Machine-learning estimates, not calculations

We ran surrogate r2SCAN+rVV10 on tetragonal CdAs2(100) on cubic InSb(111)B and found that its separation work is 0.94 J m⁻². We ran surrogate r2SCAN+rVV10 on tetragonal RuO2(101) on cubic CaS(100) (remark: this method failed a lab check: work of separation) and found that its separation work is 0.67 J m⁻². We ran surrogate r2SCAN+rVV10 on R-3m SrNiF6(11-20) on Fm-3m AgBr(100) and found that its separation work is 0.65 J m⁻². We ran surrogate r2SCAN+rVV10 on tetragonal ZrH2(101) on orthorhombic CdP2(100) (remark: this method failed a lab check: work of separation) and found that its separation work is 1.06 J m⁻². When cubic ThRh3(110) on cubic Cr(100) is calculated with surrogate r2SCAN+rVV10, the separation work is 4.98 J m⁻². When cubic Au(100) on tetragonal TaAs(103) is calculated with surrogate r2SCAN+rVV10, the separation work is 1.77 J m⁻². We ran surrogate r2SCAN+rVV10 on trigonal NiTe2(0001) on rhombohedral Ca2AsI(0001) (remark: this method failed a lab check: work of separation) and found that its separation work is 0.16 J m⁻². We ran surrogate r2SCAN+rVV10 on cubic Pd(111) on rhombohedral RbHoS2(10-11) (remark: this method failed a lab check: work of separation) and found that its separation work is 1.2 J m⁻². When Fd-3m C(100) on R-3 BaSnF6(01-12) is calculated with surrogate r2SCAN+rVV10, the separation work is 0.36 J m⁻². When tetragonal Ti2N(110) on hexagonal MgMoN2(0001) is calculated with surrogate r2SCAN+rVV10 (remark: this method failed a lab check: work of separation), the separation work is 2.97 J m⁻². We ran surrogate r2SCAN+rVV10 on hexagonal Tm(0001) on trigonal BaMg2Sb2(0001) (remark: this method failed a lab check: work of separation) and found that its separation work is 1.51 J m⁻². We ran surrogate r2SCAN+rVV10 on cubic LaPt2(100) on tetragonal Ag2ZnSnS4(001) (remark: this method failed a lab check: work of separation) and found that its separation work is 2.71 J m⁻².